Machine-learning estimates (not first-principles results)

ML-HSE06 run on cubic scandium oxide (Ia-3), point defect Al_Sc (remark: further charges may be stable) finished: trap level Et − Ev (+/0) = 0.55 eV